Estimated by a model fitted to DFT

{"formula": "zinc-blende AlAs", "case": "nearest-neighbor pair of a Co_i interstitial and substitutional tungsten on the aluminum sublattice", "xc": "surrogate HSE06", "complex binding energy for total charge +3 [eV]": -0.65}